{"formula": "Bi3ScTe6", "sg": "Pnnm, no. 58", "xc": "ML-HSE06", "predicted electronic band gap [eV]": 1.00}
{"formula": "Ba12Ru3CuO28", "sg": "P1, no. 1", "xc": "ML-HSE06", "predicted electronic band gap [eV]": 0.60}
{"formula": "Be8Sn7SiAs16", "sg": "I-4, no. 82", "xc": "ML-HSE06", "predicted electronic band gap [eV]": 1.31}
{"formula": "GeMo2O8", "sg": "P2_1/c, no. 14", "xc": "ML-HSE06", "predicted electronic band gap [eV]": 3.55}
{"formula": "Zn3In2S6", "sg": "R3, no. 146", "xc": "ML-G0W0 with spin-orbit coupling", "predicted electronic band gap [eV]": 2.83}
{"formula": "Ca3Bi2Se6", "sg": "R-3m, no. 166", "xc": "ML-HSE06", "predicted electronic band gap [eV]": 1.45}
{"formula": "Mg5TeO8", "sg": "P21/c", "xc": "ML-HSE06", "predicted electronic band gap [eV]": 5.02}
{"formula": "SrMg8Hg16Ca7S32", "sg": "I-42m, no. 121", "xc": "ML-HSEsol", "predicted electronic band gap [eV]": 2.11}
{"formula": "MgTi2Ge4O12", "sg": "P1, no. 1", "xc": "ML-HSE06", "predicted electronic band gap [eV]": 2.65}
{"formula": "strontium dihydroxide", "sg": "P2_12_12_1, no. 19", "xc": "ML-HSE06+D3", "predicted electronic band gap [eV]": 6.32}
{"formula": "Cs3Ba2Mn2PS8", "sg": "P2_1/c, no. 14", "xc": "ML-HSE06", "predicted electronic band gap [eV]": 2.34}
{"formula": "Cs7KSr4Ca4I24", "sg": "P-1", "xc": "ML-GW (G0W0 from r²SCAN)", "predicted electronic band gap [eV]": 5.99}
{"formula": "Sr7Sb(GaO3)6", "sg": "R-3, no. 148", "xc": "ML-HSE06", "predicted electronic band gap [eV]": 1.17}
{"formula": "KAuHfTe3", "sg": "Cmcm, no. 63", "xc": "ML-HSE06", "predicted electronic band gap [eV]": 0.31}
{"formula": "Ag2GeTe2Se", "sg": "Cmc2_1, no. 36", "xc": "ML-G0W0 with spin-orbit coupling", "predicted electronic band gap [eV]": 0.50}
{"formula": "cubic strontium magnesium molybdenum oxide", "xc": "ML-HSE06", "predicted electronic band gap [eV]": 3.39}
{"formula": "BaCu2(TeO3)2Cl2", "sg": "P2_1, no. 4", "xc": "an ML model of an optimally tuned hybrid", "predicted electronic band gap [eV]": 3.59}
{"formula": "TlRhF5", "sg": "Imma, no. 74", "xc": "ML-HSE06", "predicted electronic band gap [eV]": 0.39}
{"formula": "V2W3O12", "sg": "Pbcn", "xc": "ML-HSE06", "predicted electronic band gap [eV]": 2.55}
{"formula": "Tl3Sb2I9", "sg": "P-3m1, no. 164", "xc": "ML-HSEsol", "predicted electronic band gap [eV]": 1.89}
{"formula": "ordered Sr0.5Ca0.5F", "sg": "R-3m, no. 166", "xc": "ML-HSE06", "predicted electronic band gap [eV]": 0.00}
{"formula": "C12H14Br2CsN2", "sg": "P2_1/c, no. 14", "xc": "ML-HSE06", "predicted electronic band gap [eV]": 2.78}
{"formula": "Ga2PaCl6", "sg": "Fm-3m", "xc": "ML-HSEsol", "predicted electronic band gap [eV]": 3.22}
{"formula": "KCd(RuO2)3", "sg": "R3, no. 146", "xc": "ML-HSE06", "predicted electronic band gap [eV]": 0.88}
{"formula": "Ba8Zr3Sb4O24", "sg": "Cmmm, no. 65", "xc": "ML-HSE06", "predicted electronic band gap [eV]": 4.95}
{"formula": "SrLi3Dy3Ga2Te10", "sg": "Cm", "xc": "ML-HSE06", "remark": "4f levels left out", "predicted electronic band gap [eV]": 1.22}
{"formula": "Sc2In2N3", "sg": "P-4m2", "xc": "ML-HSE06", "predicted electronic band gap [eV]": 0.00}
{"formula": "Rb3ZnMn2F9", "sg": "P-3m1, no. 164", "xc": "ML-HSE06", "predicted electronic band gap [eV]": 5.24}
{"formula": "CsLuZnO3", "sg": "Cmcm, no. 63", "xc": "ML-HSE06", "predicted electronic band gap [eV]": 4.37}
{"formula": "Na3Ca6In4Cu5S17", "sg": "P-1, no. 2", "xc": "ML-DD-r²SCANH with spin-orbit coupling", "predicted electronic band gap [eV]": 2.21}
{"formula": "YZn(SeO4)(OH)3", "sg": "Pnma, no. 62", "xc": "ML-HSE06", "predicted electronic band gap [eV]": 5.91}
{"formula": "Zr2FePdSb2", "sg": "Cc", "xc": "ML-HSE06", "predicted electronic band gap [eV]": 1.22}